Approximate values from a learned model for known or invented materials.

With ML-HSE06, we obtain for Se-site N in Zn<sub>3</sub>Se<sub>2</sub>S [Cc] (remark: further charges may be stable) a charge-state transition level (0/−) referenced to the VBM of 0.1 eV. With ML-HSE06, we obtain for Ti-site Ga in barium hexafluorotitanate (BaTiF<sub>6</sub>) [R-3m] (remark: further charges may be stable) a charge-state transition level (0/−) referenced to the VBM of 1.5 eV. With ML-HSE06, we obtain for interstitial N in Li<sub>8</sub>Mg<sub>2</sub>InN<sub>5</sub> [P2<sub>1</sub>/c] (remark: further charges may be stable) a charge-state transition level (0/−) referenced to the VBM of 2.0 eV. Calculations on N-site C in germanium nitride (Ge<sub>3</sub>N<sub>4</sub>) [P31c] with ML-r²SCAN with HSE06 band edges (remark: further charges may be stable) yield a charge-state transition level (0/−) referenced to the VBM of 2.2 eV.